Output of a DFT surrogate (not first-principles results):

Calculations on V$_2$LaCsO$_7$ in C2 with ML-r²SCAN yield an ε$_∞$ of 3.32.
With ML-r2SCAN+rVV10, we obtain for glassy La$_{0.44}$Al$_{0.23}$Si$_{0.24}$Mg$_{0.09}$O$_{1.57}$ (remark: a learned potential made the glass) a modulus of elasticity of 87 GPa.
With ML-r²SCAN, we obtain for PdNb$_3$Ge in P1 an incompressibility of 186 GPa.
With ML-HSE06, we obtain for Ga$_8$B$_7$SbAs$_{16}$ in I$\bar{4}$2m a heat of formation of -0.12 eV atom⁻¹.
Calculations on CsCeTa2O7 in P4/mmm with ML-r2SCAN+U yield a shear modulus G of 51 GPa.
With ML-r2SCAN on a learned potential's paths, we obtain for S vacancy diffusion in NbLaS$_4$ in P2$_1$/c (ion charge: -2, path: the easiest) a migration barrier E$_m$ of 0.61 eV.
With ML-HSE06, we obtain for AuCoIn$_2$TiTm in F$\bar{4}$3m (remark: 4f levels left out) a predicted band gap of 0.00 eV.
With ML-r²SCAN, we obtain for PdNb$_4$Ta$_3$ in Pmmm a heat of formation of -0.07 eV atom⁻¹.
With ML-HSE06, we obtain for Ca3Sc2FeAs6 in P-1 a predicted band gap of 0.00 eV.
Calculations on P$_{19}$H$_{17}$NO in P$\bar{1}$ with ML-HSE06 yield a predicted band gap of 2.66 eV.
Calculations on Y$_2$SrNa$_2$SI$_9$ in P$\bar{1}$ with ML-r2SCAN+rVV10 yield a conduction-band effective mass of 8.7 m_0.
Calculations on Co$_8$TeO$_{10}$ in C2/m with ML-r2SCAN+U and HSE06 yield an ε(0) of 10.9.
With ML-r2SCAN+rVV10, we obtain for a (010)-oriented surface of SiS$_2$ in P2$_1$/c (from the bulk band edges) an ionization energy of 7.01 eV.
With ML-r2SCAN+rVV10 with HSE06 band edges, we obtain for single-layer MoSSe (S side down) supported on Au(111) (remark: this method failed a lab check) a Schottky barrier Φ$_n$ of 0.44 eV.
With ML-r²SCAN, we obtain for a (11$\bar{2}$0)-oriented surface of Te$_4$NiGa in P$\bar{6}$m2 a surface energy per unit area of 0.27 J/m^2.
With ML-r2SCAN+U, we obtain for Al$_4$Cu$_3$PrO$_{12}$ in Cc a shear modulus G of 120 GPa.